Estimates, from a fitted model

For each compound: ML-estimated melting point [kelvins]; ML-estimated enthalpy of formation ΔH_f [eV/atom]; ML-estimated heat conductivity [W/m·K]; ML-estimated hardness [GPa]; ML-estimated volume per atom [Å³]
NaBe4Sb3 = 1200 -0.09 6.0 3.02 19.65
Ba2Cd17 = 830 -0.18 22.2 1.74 24.0
AlTe (aluminium monotelluride) = 1200 -0.52 7.9 0.71 29.4
RbAg2 = 750 0.02 39.7 1.06 28.8
K2CeCl5 = 930 -2.5 0.96 0.86 29.3
Li5Yb2 = 550 -0.01 28.3 0.376 26.2
AgBi(AsS3)2 = 830 -0.20 0.69 1.23 22.5
CoInGaSe4 = 1200 -0.60 2.07 2.98 24.8